Estimates, from a fitted model

Columns: ML-estimated bandgap [eV]; ML-estimated thermal conductivity k [W/(m K)]
Sm₀.₉₉Gd₀.₀₁AlO₃ is 6.5 6.1
MoSe₁.₄₄S₀.₅₆ is 1.6 24.1
Zr₂Mo₃WS₁₈Bi₄ is 0.9 1.41
La₀.₃₀₇₅Al₀.₁₀₂₅In₀.₀₅Ga₀.₅₄N (space group P6₃mc) is 3.0 3.11
MgTi2(PSe5)2 is 1.0 1.32
Zn₆Mg₀.₉Pb₀.₁O₈ is 3.1 12.2
EuBi₃S₆ is 0.8 0.69
Al₄GaAgSe₈ is 2.7 1.14
cesium strontium chloride is 7.8 1.05
Cu₀.₆₈Ga₀.₆₄Ge₀.₂₉₇₅Sn₀.₀₅₂₅S₂ is 2.1 1.95
V4CrSb3Se6O28 is 2.3 2.30
Sb₃BrO₄ is 2.9 1.50
Li6Se3SO12 is 5.4 1.34
SrMnFe₀.₉₅V₀.₀₅BiO₆ is 1.6 1.85
Na2Zn(SnSe3)2 is 2.1 0.95
Ba₆Ga₂SnS₁₁ is 2.8 0.80
Ce₄Si₂.₂₈Ge₀.₇₂S₁₂ (space group R3c) is 2.5 1.22
Rb3NaSn3S8 is 2.7 0.77
PrZn₀.₉₅Mn₀.₀₅AsO is 1.5 2.76
FeAs₀.₅P₁.₅ is 0.27 14.0
Ho₂.₇₆Er₀.₂₄Mg₀.₅SiS₇ is 2.6 1.03
RbLiZnSe₂ is 3.0 1.44
TaTlLi2Se4 is 2.1 0.84
Er₂HfSe₅ is 0.8 1.18